Machine-learning estimates for known or invented materials

When Sc3BO6 (space group Pnma) is calculated with ML-r2SCAN, the me* is 3.1 mₑ.